Surrogate-model predictions

## NiSb(10-11) on a cubic CsPbBr<sub>3</sub>(110) substrate
ML-r2SCAN+rVV10 results
remark: this method failed a lab check: work of separation
ideal work of separation (W<sub>sep</sub>): 0.68 J/m²

## YB<sub>2</sub>(10-11) on a Ga<sub>2</sub>AsP(100) [zincblende (110)] substrate
ML-r2SCAN+rVV10 results
remark: this method failed a lab check: work of separation
ideal work of separation (W<sub>sep</sub>): 2.03 J/m²